amorphous Si71Al22Cu7 oxide by an ML model of a learned potential -> mass density 2.3 g/cm^3
glassy Lu₃₂.₃B₁₃.₂O₂₇.₃N₂₇.₃ by ML-r2SCAN (remark: a learned potential made the glass) -> ε(0) 15